These calculated values have been blurred a little, so none is exact

compound & symmetry & case & theory & remark & result \\
\hline
alpha-Al2O3 & R-3c & 1NN complex of the Ge-on-Al substitution with a single Zn atom replacing Al & approximate HSE06 & some electrons of Ge_Al–Zn_Al(-4) may be the host's own; Ge_Al–Zn_Al(-4) may not be converged; some electrons of Ge_Al(-3) may be the host's own & fixed-charge binding energy for Ge_Al(-3) + Zn_Al(-1) → Ge_Al–Zn_Al(-4) -1.22 eV \\
silicon & - & nearest-neighbor pair of P at a Si site and B on the Si site & approximate HSE06 & - & association energy for B_Si(-1) + P_Si(+1) → B_Si–P_Si(0) 0.41 eV \\
monoclinic HfO2 & - & Mg on Hf's site next to interstitial Cu & approximate HSE06 & - & binding energy (positive if they attract) (Mg_Hf(-1) + Cu_i(+2) → Mg_Hf–Cu_i(+1)) 1.92 eV \\
Hf0.5Zr0.5O2 in hafnia's polar orthorhombic form, with Hf and Zr in alternate (001) planes & - & F_O substitutional defect as a nearest neighbour of one Mg atom in place of a host Hf atom & approximate HSE06 & the host may rearrange around Mg_Hf(0) & neutral binding energy 4.73 eV \\
La2O3 & P-3m1 & migration of interstitial Cl, hexagonal, charge -1 & approximate HSE06 & In r2SCAN a form with the displaced host atom further from the guest, or the host further rearranged, lies up to 0.4 eV below the lowest compact form & migration barrier (within the (0 0 1) plane) 1.58 eV \\
wurtzite GaN & P63mc & Mn_Ga-Sc_Ga complex & approximate HSE06 & - & 0/-1 level below the conduction band minimum 1.06 eV \\
bixbyite In2O3 & - & extra F atom between lattice sites and a single Zr atom replacing In on neighbouring sites & approximate HSE06 & F_i can rearrange into a lower defect & binding energy (positive if they attract) (between neutral defects) 2.43 eV \\
2H-MoS2 & P63/mmc & N_S-O_S complex & approximate HSE06 & N_S–O_S(0) has its parts in two layers & binding energy with pair and constituents neutral -0.41 eV \\
alpha-quartz SiO2 & P3221 & complex of As replacing a Si atom and Mg substituting for Si & approximate HSE06 & - & energy of the 0/-1 transition below the conduction band bottom 5.48 eV \\
anatase TiO2 & - & N on O's site next to interstitial H & approximate HSE06 & - & E_B (neutral) 2.89 eV \\
GeO2 & P42/mnm & Ni migration by the interstitial mechanism, rutile, charge +2, unpaired electrons: 2 & approximate r2SCAN & By the program's test, r2SCAN's top is a crossing of two electronic states, and not a smooth saddle & migration barrier (along [0 0 1]) 0.85 eV \\
bulk hexagonal BN & - & N_B-O_N pair & approximate HSE06 & some electrons of N_B–O_N(-2) may be the host's own & transition level for -1/-2 relative to the VBM 4.85 eV \\
MgO & - & Hf atom at an interstitial site [+2], rock-salt, unpaired electrons: 2 & approximate r2SCAN & If the spin changes on the way, to 0 unpaired electrons, the barrier in r2SCAN could be as low as 0.82 eV; If the spin changes on the way, to 0 unpaired electrons, the barrier in HSE06 could be as low as 0.78 eV & migration barrier (in all three dimensions) 1.73 eV \\
litharge-type SnO & - & N_O-V_Sn complex & approximate HSE06 & - & binding energy (positive if they attract) (N_O(-1) + v_Sn(-2) → N_O–v_Sn(-3)) -1.07 eV \\
wurtzite ZnO & P63mc & complex of a V_O vacancy and a vacant Zn site & approximate HSE06 & - & (+2/+1) level measured from the valence band maximum 0.05 eV \\
wurtzite AlN & - & complex of Ga substituting for Al and a missing N atom & approximate HSE06 & - & binding energy (positive if they attract) (Ga_Al(0) + v_N(+2) → Ga_Al–v_N(+2)) 0.57 eV \\
zinc-blende InP & F-43m & carbon replacing a phosphorus atom next to zinc in place of one indium atom & approximate HSE06 & - & complex binding energy, C_P(-1) + Zn_In(-1) + h⁺ → C_P–Zn_In(-1) 0.02 eV \\
InGaZnO4 & - & +3 state of N in interstitial configuration, ordered crystalline & approximate r2SCAN & - & rate-limiting migration barrier (along [0 1 0]) 0.97 eV \\
4H-SiC & P63mc & substitutional Si on the C sublattice paired with substitutional Ti on the Si sublattice & approximate HSE06 & - & +1/0 thermodynamic level (from VBM) 0.34 eV \\
monoclinic ZrO2 & - & Ni_i [+2] & approximate r2SCAN & At the highest saddle the closed shell isn't the lowest electronic state; If the spin changes on the way, to 2 unpaired electrons, the barrier in r2SCAN could be as low as 3.06 eV; If the spin changes on the way, to 2 unpaired electrons, the barrier in HSE06 could be as low as 2.79 eV & migration barrier (within the (1 0 0) plane) 3.63 eV \\
β-Si3N4 & P63/m & single O interstitial next to one P atom in place of a host Si atom & approximate HSE06 & - & transition level above valence band (0/-1) 1.96 eV \\
monoclinic Ga2O3 & - & empty O lattice site and the Li_Ga substitutional defect on neighbouring sites & approximate HSE06 & - & energy lowering upon pairing, Li_Ga(0) + v_O(+2) → Li_Ga–v_O(+2) 1.17 eV \\
hafnon (HfSiO4) & - & Y on Hf's site next to a vacancy of O & approximate HSE06 & - & complex binding energy with E_F at mid-gap 0.34 eV \\
LaAlO3 & R-3c & Au migration by the interstitial mechanism, rhombohedral, charge +3 & approximate HSE06 & - & rate-limiting migration barrier (in all three dimensions) 2.66 eV \\
ZnTe & F-43m & Na_i, q = +1, zinc-blende & approximate HSE06 & - & diffusion barrier (in all three dimensions) 0.75 eV \\
GaP & F-43m & As_P–V_P pair with charge -1, zinc-blende & approximate r2SCAN & - & activation energy for migration (in all three dimensions) 2.85 eV \\
YF3 & Pnma & interstitial Mg in the +2 charge state, orthorhombic & approximate r2SCAN & - & hopping barrier for long-range diffusion (along [0 1 0]) 2.1 eV \\
ZrSiO4 & I41/amd & P on Si's site & approximate HSE06 & - & +1/-1 level below the conduction band minimum 0.52 eV \\
LiTaO3 & R3c & H_int, q = +1, rhombohedral & approximate r2SCAN & - & migration barrier (along [1 -1 -1]) 0.66 eV \\
zinc-blende GaAs & - & 1NN complex of one N atom in place of a host As atom with the Li interstitial & approximate HSE06 & - & defect-pair binding energy for N_As(0) + Li_i(+1) → N_As–Li_i(+1) -0.08 eV \\